orthorhombic As$_2$CuO$_6$ in Pmna
functional: ML-HSE06 hybrid DFT
ε$_{inf}$: 3.41

monoclinic Mg$_5$MnSeTe$_5$ in C2/m
functional: ML-r2SCAN meta-GGA
ε$_{elec}$ from r2SCAN: 7.13

monoclinic S$_4$Si$_3$Sn in Pm
functional: ML-HSE06 hybrid DFT
ε$_{inf}$: 9.2

monoclinic BaCa$_2$O$_{10}$Si$_3$Sr in C2/m
functional: ML-HSE06 hybrid DFT
ε$_{inf}$: 2.86

monoclinic Al$_4$Ga$_2$In$_2$P$_3$Sb$_9$ in P2/c
functional: ML-r2SCAN meta-GGA
ε$_{elec}$ from r2SCAN: 12.8

hexagonal MnNa$_6$Te$_4$ in P6$_3$mc
functional: ML-r2SCAN+rVV10 and HSE06
ε$_{inf}$: 4.46

cubic Al$_5$In$_3$O$_{12}$ in Ia-3d
functional: ML-HSE06, on the structure from r2SCAN
ε$_{inf}$: 3.44

ZnPdSb2O6 in I-4
functional: ML-HSE06 hybrid DFT
ε$_{inf}$: 4.47

Sr2CaSnSe4 in P2/m
functional: ML-r2SCAN and r2SCAN+rVV10
ε$_{inf}$: 6.42

monoclinic O$_{20}$SnTi$_9$ in C2/m
functional: ML-HSE06 hybrid DFT
ε$_{inf}$: 5.71

triclinic As$_7$Ba$_8$Cu$_3$O$_{32}$RbS in P1
functional: ML-HSE06, on the structure from r2SCAN+U
ε$_{inf}$: 2.85

orthorhombic BiLa$_3$O$_6$ in Ibca
functional: ML-HSE06, on the structure from r2SCAN+U
ε$_{inf}$: 4.20

monoclinic Cs$_2$IrK$_2$O$_4$ in C2/m
functional: ML-HSE06 hybrid DFT
ε$_{inf}$: 3.39

Gd2CuO4 in I4/mmm
functional: ML-HSE06 hybrid DFT
ε$_{inf}$: 4.78

orthorhombic CaHf$_2$O$_6$Sn in Pmn2$_1$
functional: ML-r2SCAN meta-GGA
ε$_{elec}$ from r2SCAN: 4.96

triclinic zinc gallium selenide (ZnGa$_2$Se$_4$) in P-1
functional: ML-HSE06 hybrid DFT
ε$_{inf}$: 6.45